Q: What does ML-r2SCAN give for a neutral Ag vacancy in FeAg2S [Cmcm] (Ag-rich)?
A: The ΔE_f is 0.18 eV.

Q: What does ML-r2SCAN+rVV10 give for amorphous Si95Hf5 oxide (remark: a learned potential made the glass)?
A: The dens. is 2.49 g cm⁻³.

Task: estimate the ML-r2SCAN with HSE06 band edges result for ScSn2 deposited on BeTe(001) (remark: this method failed a lab check).
Answer: electron barrier height 1.35 eV

Q: What does ML-r2SCAN with HSE06 band edges give for Zr2Si deposited on GaN(0001) (remark: this method failed a lab check)?
A: The electron barrier height is 0.54 eV.

Task: estimate the ML-r2SCAN+rVV10 result for InLa14Sb43Sn8 [#5].
Answer: plasma frequency ω_p 1.78 eV

Task: estimate the ML-r2SCAN+U result for LiO8Sc5 [#212].
Answer: shear modulus 71 GPa

Task: estimate the ML-r2SCAN+rVV10 with HSE06 band edges result for Pt on the Mg site in AgInMg2Te4 [#121] (remark: further charges may be stable).
Answer: (0/-1) charge transition level above the VBM 1.14 eV

Task: estimate the ML-r2SCAN result for largely disordered La3Al on amorphous ZrO2 (remark: a learned potential made the glass).
Answer: rigid work of separation 4.07 J/m2

Q: What does ML-r2SCAN+rVV10 with HSE06 band edges give for Pt3Sn(111) on KBr(001) (rock salt structure)?
A: The electron barrier height is 3.01 eV.

Q: What does ML-r2SCAN give for Ga2YZn [#62]?
A: The plasma frequency ω_p is 3.32 eV.

Task: estimate the ML-r2SCAN+rVV10 with HSE06 band edges result for Pm-3m LuPd(110) on Pnnm InS(010), fit 2 (remark: this method failed a lab check).
Answer: electron barrier height 0.68 eV

Q: What does ML-r2SCAN+rVV10 give for amorphous Si0.39Al0.37B0.17P0.07O1.76 (remark: a learned potential made the glass)?
A: The energy of formation is -2.91 eV per atom.

Task: estimate the ML-r2SCAN result for Ba24CuS32Zn7 [#8].
Answer: estimated energy gap 0.40 eV

Task: estimate the ML-r2SCAN+U result for HgRh5Cr5F30 [P1].
Answer: formation energy -2.32 eV per atom

Task: estimate the ML-r2SCAN result for the (110) surface of Ni3Zn5Pt4O16 [P2].
Answer: surface energy γ 1.58 J/m2

Task: estimate the ML-r2SCAN result for the (101) facet of NbNi4P4 [#62].
Answer: electron work function 5.02 eV

Q: What does ML-r2SCAN give for FeMn7Si8Tm8 [#99]?
A: The plasma frequency ω_p is 1.29 eV.

Q: What does ML-HSE06 give for the (100) facet of Ag2Te3Zr [#12] (from the bulk band edges)?
A: The VBM depth below vacuum is 4.96 eV.

Task: estimate the ML-r2SCAN+rVV10 result for Al4CdP4S [#160].
Answer: electron band mass 0.46 mₑ

Task: estimate the ML-r2SCAN+rVV10 result for BeCa4Sb2Te2 [#131].
Answer: formation energy -1.29 eV per atom

Task: estimate the ML-r2SCAN+rVV10 result for ZnCaAsCl [P3m1].
Answer: hole eff. mass 0.66 mₑ

Q: What does ML-r2SCAN give for CrRhSi [#62]?
A: The plasma frequency ω_p is 1.21 eV.

Q: What does ML-r2SCAN with HSE06 band edges give for Sn4As3 deposited on Si(100), with Sc segregation (remark: this method failed a lab check)?
A: The electron barrier height is 0.24 eV.

Task: estimate the ML-r2SCAN+rVV10 result for amorphous Te0.53Ge0.4Se0.07 (remark: a learned potential made the glass).
Answer: energy of formation 0.04 eV per atom

Q: What does ML-r2SCAN give for Al3Cl14GaTe4Y4 [#2]?
A: The optical dielectric constant calculated with r2SCAN is 3.59.

Q: What does ML-r2SCAN+rVV10 give for cubic CaO(100) covered by cubic RbCaF3(100) (remark: this method failed a lab check)?
A: The work of interfacial separation is 0.81 J/m2.

Q: What does ML-r2SCAN give for ScS4 [P4/mcc]?
A: The B_0 is 62 GPa.

Task: estimate the ML-HSE06 result for the (31-3) surface of In3AsSe6 [Cm] (from the bulk band edges).
Answer: VBM depth below vacuum 5.80 eV

Task: estimate the ML-r2SCAN+rVV10 result for Pmmn Cu3Sn(100) on P4/nmm NdSF(001) (remark: this method failed a lab check).
Answer: work of interfacial separation 0.76 J/m2

Task: estimate the ML-r2SCAN result for the (01-16) facet of Rh3SnTi2 [#164].
Answer: surface energy γ 1.57 J/m2

Q: What does ML-r2SCAN give for the (010) facet of As2S21Sb6Si6 [#36]?
A: The surface energy γ is 0.09 J/m2.

Q: What does ML-r2SCAN+rVV10 give for Cd7In8K8MgS24 [#8]?
A: The κ_L (avg., isotopically pure, 300 K, r2SCAN-BTE) is 0.67 W m⁻¹ K⁻¹.